Estimates from a network trained on simulations for possibly hypothetical materials (not first-principles results).

ML-r2SCAN+rVV10 run on Bi6CoSe10 in R-3m, rhombohedral finished: hole effective mass = 0.86 m0
ML-r2SCAN meta-GGA run on RhFrSe2 in I-42d, tetragonal finished: hole effective mass = 1.92 m0
ML-r2SCAN+rVV10 run on C18H32N8O6PtSe4 in P-1, triclinic finished: hole effective mass = 6.9 m0
ML-r2SCAN+U+rVV10 run on KTlCoCl4 in P21/m, monoclinic finished: hole effective mass = 4.0 m0
ML-r2SCAN meta-GGA run on ordered Sn3Hg2I2.5Br4.5Cl3 in Cmcm, orthorhombic finished: hole effective mass = 2.51 m0
ML-HSE06 with spin-orbit coupling where it matters, averaged at 300 K, over all directions run on Ba2Cu4W3Se10 in Pbcn, orthorhombic finished: ⟨mh*⟩ (HSE06) = 1.15 m0
ML-r2SCAN meta-GGA run on ordered Cs4.5Rb1.5CaF8 in P-1, triclinic finished: hole effective mass = 8.4 m0
ML-r2SCAN+rVV10 run on H9C7N2O4 in P21/c, monoclinic finished: hole effective mass = 9.3 m0
ML-r2SCAN+rVV10 run on AsS6BrF6 in P2/c finished: hole effective mass = 5.4 m0
an ML model of a calculation of effective masses (r2SCAN on HSE06's structure, without spin-orbit coupling) run on PbMgTm4S8 in F-43m finished: ⟨mh*⟩ = 0.91 m0
ML-r2SCAN+rVV10 run on Se10H20CaP10O10 in P-1, triclinic finished: hole effective mass = 4.4 m0
ML-r2SCAN meta-GGA run on CsTiClO6 in P312 finished: hole effective mass = 7.9 m0
ML-r2SCAN meta-GGA run on LiBeAl5Zn3S12 in Pca21 finished: hole effective mass = 2.26 m0
ML-r2SCAN meta-GGA run on ordered Rb0.5KCs0.5O in Pnnm, orthorhombic finished: hole effective mass = 5.4 m0
ML-r2SCAN meta-GGA run on Sr8Ca2Zn3Cd2Bi3As7 in P-1, triclinic finished: hole effective mass = 0.39 m0
ML-r2SCAN meta-GGA run on Cu2ZnB2O6 in P21/c, monoclinic finished: hole effective mass = 6.0 m0
ML-r2SCAN+rVV10 run on Fr2S3Te4 in Fmmm, orthorhombic finished: hole effective mass = 0.81 m0
ML-r2SCAN+rVV10 run on C15H10O6Zn in P2/c, monoclinic finished: hole effective mass = 5.5 m0
ML-r2SCAN meta-GGA run on Ca2NiGe2O7 in P-421m, tetragonal finished: hole effective mass = 12.0 m0
ML-r2SCAN meta-GGA run on Li5U2Ta3NiO18 in C2/m, monoclinic finished: hole effective mass = 2.63 m0
ML-r2SCAN+rVV10 run on Si(SeO4)2 in C2/c, monoclinic finished: hole effective mass = 8.2 m0
ML-r2SCAN+rVV10 run on Pu4Tl3GaSe8 in C2, monoclinic finished: hole effective mass = 3.8 m0
ML-r2SCAN meta-GGA run on Rb12Y3InO12 in Aea2 finished: hole effective mass = 7.6 m0
ML-r2SCAN+U run on SrCa7Mg6Al2O20 in P1 finished: hole effective mass = 4.9 m0
ML-r2SCAN+rVV10 run on LiZn2InS4 in I-42m, tetragonal finished: hole effective mass = 0.92 m0
ML-HSE06 with spin-orbit coupling where it matters, averaged at 300 K, over all directions run on ordered CuAlTe1.5S0.5 in C2, monoclinic, carriers: holes finished: ⟨mh*⟩ (HSE06) = 0.51 m0
ML-r2SCAN meta-GGA run on Ba2Ag3F12 in P-1, triclinic finished: hole effective mass = 11.4 m0
ML-r2SCAN+U+rVV10 run on MnSr2Br6 in C2/m, monoclinic finished: hole effective mass = 3.04 m0
ML-r2SCAN+rVV10 run on Cs2LiScBr6 in P21, monoclinic finished: hole effective mass = 2.75 m0
ML-r2SCAN meta-GGA run on CrSbWO6 in Pcca, orthorhombic finished: hole effective mass = 2.51 m0
ML-r2SCAN+U run on Bi2YbGaO6 in P21/c finished: hole effective mass = 2.71 m0
ML-r2SCAN+rVV10 run on Ca2Sn3I10 in P2/m, monoclinic finished: hole effective mass = 1.34 m0